Neural-network predictions for materials that may not exist (not first-principles results).

When monoclinic CuSbTe in C2/m is calculated with ML-DFT (r2SCAN), the bulk modulus is 26.1 GPa.
We ran ML-r2SCAN+rVV10 on amorphous La75P25 oxynitride with 43% N (remark: a learned potential made the glass) and found that its formation energy is -2.64 eV/atom.
When crystalline IrNi on a-HfO₂ is calculated with ML-DFT (r2SCAN) (remark: a learned potential made the glass; this method failed a lab check), the effective work function is 4.89 eV.
We ran ML-r2SCAN+rVV10 on trigonal Ca₂O(OH)₂ in P3̄m1 and found that its predicted band gap is 4.43 eV.